Predictions of a model fitted to DFT for materials that may not exist.

With an ML model of a dielectric-dependent hybrid + spin-orbit coupling, we obtain for K0.5Ag0.5NbO3/CaSnO3 on a (001) KTa0.75Sb0.25O3 substrate (remark: this method failed a lab check) an electron barrier from the first layer into the second of 1.02 eV.

Calculations on β-Al0.5In0.5GaO3/β-AlIn0.5Ga0.5O3 on a (010) β-Ga2O3 substrate with an ML model of a dielectric-dependent hybrid + spin-orbit coupling (remark: this method failed a lab check) yield an electron barrier from the first layer into the second of 0.15 eV.

With an ML model of a dielectric-dependent hybrid + spin-orbit coupling, we obtain for BiAlO3/Sr0.5Ca0.5Hf0.25Sn0.75O3 on a (001) BaZr0.25Ti0.75O3 substrate (remark: this method failed a lab check) an electron barrier from the first layer into the second of 1.48 eV.

With an ML model of a dielectric-dependent hybrid + spin-orbit coupling, we obtain for PbHfO3/Ba0.5Pb0.5SnO3 on a (001) LaScO3 substrate (remark: this method failed a lab check) an electron barrier from the first layer into the second of -1.10 eV.